Machine-learning estimates, not calculations

Task: estimate the estimated r2SCAN+rVV10 result for NbAs<sub>2</sub>(20-1) [C2/m]/PtSi(011) [Pnma].
Answer: work of separation 1.83 J/m²

Q: What does estimated r2SCAN+rVV10 give for P63/mmc Ti3SiC2(0001) on P63/mcm Nb5N6(0001)?
A: The work of separation is 2.73 J/m².

Task: estimate the estimated r2SCAN+rVV10 result for P-3m1 TiTe2(0001) on I-42d CdSiAs2(110) (remark: this method failed a lab check: work of separation).
Answer: work of separation 0.24 J/m²

Q: What does estimated r2SCAN+rVV10 give for Pnma TiB(001) on Pm-3n V3Sn(100)?
A: The work of separation is 4.43 J/m².

Q: What does estimated r2SCAN+rVV10 give for Ca(111) on Sr-ended SrHfO3(010) (orthorhombic perovskite structure) (remark: this method failed a lab check: a work of adhesion's change between two substrates)?
A: The work of separation is 1.01 J/m².

Task: estimate the estimated r2SCAN+rVV10 result for Li<sub>2</sub>O(111) [Fm-3m]/MgB<sub>9</sub>N(0001) [R-3m].
Answer: work of separation 0.85 J/m²

Q: What does estimated r2SCAN+rVV10 give for BaNbO<sub>3</sub>(100) [Pm-3m]/MoO<sub>2</sub>(010) [P2<sub>1</sub>/c]?
A: The work of separation is 2.02 J/m².

Q: What does estimated r2SCAN+rVV10 give for I4/mcm Ta2Ni(211) on Fm-3m TiC(100)?
A: The work of separation is 3.85 J/m².

Q: What does estimated r2SCAN+rVV10 give for Be(0001) deposited on MgAl<sub>2</sub>O<sub>4</sub>(001) (spinel type) (remark: this method failed a lab check: a work of adhesion's change between two substrates)?
A: The work of separation is 0.65 J/m².

Q: What does estimated r2SCAN+rVV10 give for P63/mmc BN(0001) on Fm-3m K2PdCl6(111)?
A: The work of separation is 0.28 J/m².

Q: What does estimated r2SCAN+rVV10 give for V(100) [Im-3m]/NbP(001) [I4<sub>1</sub>md]?
A: The work of separation is 4.58 J/m².

Task: estimate the estimated r2SCAN+rVV10 result for Cmcm TiSi2(010) on Fm-3m ScS(100).
Answer: work of separation 2.82 J/m²

Task: estimate the estimated r2SCAN+rVV10 result for Re(0001) [P6<sub>3</sub>/mmc]/CuCrO<sub>2</sub>(1-102) [R-3m] (remark: this method failed a lab check: work of separation).
Answer: work of separation 1.79 J/m²

Task: estimate the estimated r2SCAN+rVV10 result for Li<sub>2</sub>AgSb(110) [F-43m]/MgH<sub>2</sub>(110) [P4<sub>2</sub>/mnm].
Answer: work of separation 0.98 J/m²

Task: estimate the estimated r2SCAN+rVV10 result for Na(100) [Im-3m]/ThRh<sub>3</sub>(100) [Pm-3m].
Answer: work of separation 1.8 J/m²

Q: What does estimated r2SCAN+rVV10 give for HoTl(100) [Pm-3m]/PtGe(011) [Pnma]?
A: The work of separation is 3.2 J/m².